Machine-learning estimates, not calculations

orthorhombic NiSi(001)/hexagonal GaN(10-10) stack; ML-estimated r2SCAN+rVV10 (remark: this method failed a lab check: work of separation); ideal work of separation: 3.5 J m-2
Fm-3m Ni(111) on I4/m Ti5Se4(110); ML-estimated r2SCAN+rVV10; ideal work of separation: 2.3 J m-2
tetragonal HfO2(100)/half-Heusler YNiSb(110) stack; ML-estimated r2SCAN+rVV10; ideal work of separation: 2 J m-2
CsCl-type LiTl(100)/tetragonal TaO2(100) stack; ML-estimated r2SCAN+rVV10; ideal work of separation: 1.3 J m-2
tetragonal Zr5Te4(100)/perovskite GdGaO3(001) stack; ML-estimated r2SCAN+rVV10 (remark: this method failed a lab check: work of separation); ideal work of separation: 1.3 J m-2
Ba(110) on a Mo2B(101) (CuAl2 type) substrate; ML-estimated r2SCAN+rVV10 (remark: this method has passed no lab check, and failed one on pairs that react); ideal work of separation: 2.1 J m-2
CoAl(110) on a KBr(110) (rock salt type) substrate; ML-estimated r2SCAN+rVV10 (remark: this method failed a lab check: a work of adhesion's change between two substrates); ideal work of separation: 0.4 J m-2
P-6m2 ZrTe(11-20) on F-43m ZnS(111)B; ML-estimated r2SCAN+rVV10 (remark: this method failed a lab check: work of separation); ideal work of separation: 1.4 J m-2
Fm-3m Rh(110) on Pmmn RuB2(001); ML-estimated r2SCAN+rVV10; ideal work of separation: 4.7 J m-2
AgMg(110) on a CaTiO3(001) (orthorhombic perovskite type) substrate; ML-estimated r2SCAN+rVV10 (remark: this method failed a lab check: a work of adhesion's change between two substrates); ideal work of separation: 1.1 J m-2
P-3m1 Mg3Sb2(0001) on Pm-3m ScF3(110); ML-estimated r2SCAN+rVV10; ideal work of separation: 0.7 J m-2
Pt(001) on a B-terminated MoB2(0001) (rhombohedral MoB2 type) substrate; ML-estimated r2SCAN+rVV10 (remark: this method has passed no lab check, and failed one on pairs that react); ideal work of separation: 4.6 J m-2
hexagonal Cr2AlC(0001)/tetragonal V3B2(110) stack; ML-estimated r2SCAN+rVV10; ideal work of separation: 5.8 J m-2
cubic TiIr3(100)/cubic RbI(100) stack; ML-estimated r2SCAN+rVV10 (remark: this method failed a lab check: work of separation); ideal work of separation: 0.7 J m-2
rhombohedral NaTlO2(10-14)/cubic RbCl(100) stack; ML-estimated r2SCAN+rVV10; ideal work of separation: 0.3 J m-2
CuZn(110) on a Sc2Si2O7(110) (thortveitite type) substrate; ML-estimated r2SCAN+rVV10 (remark: this method failed a lab check: a work of adhesion's change between two substrates); ideal work of separation: 0.7 J m-2
Fd-3m LaPt2(111) on R-3 MgPSe3(0001); ML-estimated r2SCAN+rVV10 (remark: this method failed a lab check: work of separation); ideal work of separation: 1.4 J m-2
tetragonal AlInAs2(001) [zincblende (100)]/tetragonal HfO2(001) stack; ML-estimated r2SCAN+rVV10; ideal work of separation: 0.6 J m-2
TiSi2(010) [Fddd]/trigonal HfS2(0001) stack; ML-estimated r2SCAN+rVV10 (remark: this method failed a lab check: work of separation); ideal work of separation: 0.5 J m-2
Cmcm ScGe(010) on Fm-3m K2O(111); ML-estimated r2SCAN+rVV10 (remark: this method failed a lab check: work of separation); ideal work of separation: 0.6 J m-2
Im-3m Fe(100) on P63/mcm Zr5Al3C(0001); ML-estimated r2SCAN+rVV10; ideal work of separation: 3.8 J m-2
Im-3m W(110) on P213 PdGa(100); ML-estimated r2SCAN+rVV10; ideal work of separation: 3.5 J m-2
orthorhombic Sr2SnS4(100)/tetragonal BaZrN2(001) stack; ML-estimated r2SCAN+rVV10; ideal work of separation: 0.7 J m-2
antifluorite Ir2P(110)/cubic PtP2(100) stack; ML-estimated r2SCAN+rVV10 (remark: this method failed a lab check: work of separation); ideal work of separation: 3.1 J m-2